glassy germanium-silicon-tellurium-selenium (22 at.% Ge, 58 at.% Si, 10 at.% Te and 10 at.% Se) / ML-r2SCAN with HSE06's shift (remark: a learned potential made the glass; this method failed a lab check) / predicted Tauc gap: 1.0 eV
amorphous Si51N30Al19 oxynitride with 59% N / ML-r2SCAN with HSE06's shift (remark: a learned potential made the glass; this method failed a lab check) / predicted Tauc gap: 4.5 eV
glassy Hf-Al-La-O (cation ratio Hf:Al:La = 66:27:7) / ML-r2SCAN with HSE06's shift (remark: a learned potential made the glass; this method failed a lab check) / predicted Tauc gap: 5.6 eV
amorphous Sb93La7 oxynitride with 76% N / ML-r2SCAN with HSE06's shift (remark: a learned potential made the glass; this method failed a lab check) / predicted Tauc gap: 2.2 eV
amorphous Si67Al28Na5 oxide / ML-r2SCAN with HSE06's shift (remark: a learned potential made the glass; this method failed a lab check) / predicted Tauc gap: 6.7 eV
glassy silver-tellurium-selenium-sulfur (25 at.% Ag, 16 at.% Te, 55 at.% Se and 4 at.% S) / ML-r2SCAN with HSE06's shift (remark: a learned potential made the glass; this method failed a lab check) / predicted Tauc gap: 0.6 eV
glassy Ti-Zr-Ca-O (cation ratio Ti:Zr:Ca = 72:17:11) / ML-r2SCAN with HSE06's shift (remark: a learned potential made the glass; this method failed a lab check) / predicted Tauc gap: 4.2 eV
amorphous Si58La40Mg2 oxide / ML-r2SCAN with HSE06's shift (remark: a learned potential made the glass; this method failed a lab check) / predicted Tauc gap: 6.4 eV
amorphous Al0.59Ba0.32B0.09O1.185N0.103 / ML-r2SCAN with HSE06's shift (remark: a learned potential made the glass; this method failed a lab check) / predicted Tauc gap: 4.8 eV
glassy germanium-arsenic-tellurium (11 at.% Ge, 49 at.% As and 40 at.% Te) / ML-r2SCAN with HSE06's shift (remark: a learned potential made the glass; this method failed a lab check) / predicted Tauc gap: 0.7 eV
amorphous Al45N24Si19W12 oxide / ML-r2SCAN with HSE06's shift (remark: a learned potential made the glass; this method failed a lab check) / predicted Tauc gap: 4.4 eV
glassy Al-Hf-Ti-O (cation ratio Al:Hf:Ti = 51:41:8) / ML-r2SCAN with HSE06's shift (remark: a learned potential made the glass; this method failed a lab check) / predicted Tauc gap: 4.3 eV
amorphous Zn54Al31W12Sb3 oxide / ML-r2SCAN with HSE06's shift (remark: a learned potential made the glass; this method failed a lab check) / predicted Tauc gap: 3.9 eV
glassy germanium-arsenic-antimony-selenium (18 at.% Ge, 17 at.% As, 7 at.% Sb and 58 at.% Se) / ML-r2SCAN with HSE06's shift (remark: a learned potential made the glass; this method failed a lab check) / predicted Tauc gap: 1.5 eV
glassy Ta-Sr-O (cation ratio Ta:Sr = 73:27) / ML-r2SCAN with HSE06's shift (remark: a learned potential made the glass; this method failed a lab check) / predicted Tauc gap: 4.8 eV
glassy Ti-doped Sc₂O₃ (12 cation % Ti) / ML-r2SCAN with HSE06's shift (remark: a learned potential made the glass; this method failed a lab check) / predicted Tauc gap: 4.6 eV
glassy arsenic-antimony-tellurium-selenium (33 at.% As, 10 at.% Sb, 42 at.% Te and 15 at.% Se) / ML-r2SCAN with HSE06's shift (remark: a learned potential made the glass; this method failed a lab check) / predicted Tauc gap: 0.8 eV
amorphous Al72Mg21Si7 oxide / ML-r2SCAN with HSE06's shift (remark: a learned potential made the glass; this method failed a lab check) / predicted Tauc gap: 5.3 eV
amorphous Hf37Ti34Al29 oxide / ML-r2SCAN with HSE06's shift (remark: a learned potential made the glass; this method failed a lab check) / predicted Tauc gap: 4.3 eV
glassy ZnTe₃ / ML-r2SCAN with HSE06's shift (remark: a learned potential made the glass; this method failed a lab check) / predicted Tauc gap: 0.8 eV
glassy La₁₈.₅Zr₁₁Hf₉.₉O₄₂.₄N₁₈.₂ / ML-r2SCAN with HSE06's shift (remark: a learned potential made the glass; this method failed a lab check) / predicted Tauc gap: 3.4 eV
amorphous Si28Ge28Te44 / ML-r2SCAN with HSE06's shift (remark: a learned potential made the glass; this method failed a lab check) / predicted Tauc gap: 0.7 eV
amorphous P46Si42Mg12 oxide / ML-r2SCAN with HSE06's shift (remark: a learned potential made the glass; this method failed a lab check) / predicted Tauc gap: 7.5 eV
amorphous Ga29As18Te36Ni17 / ML-r2SCAN with HSE06's shift (remark: a learned potential made the glass; this method failed a lab check) / predicted Tauc gap: 1.1 eV